Surrogate-model predictions:

crystal  symmetry  method  result
TiNbP₂  I4₁/amd, No. 141  ML-r²SCAN, quasi-harmonic to first order  mean linear thermal expansion at 300 K by r2SCAN 7.9 10⁻⁶/K
AuP₁₀ (011) surface  P-1, No. 2  ML-r²SCAN+rVV10  surface energy 0.21 J/m2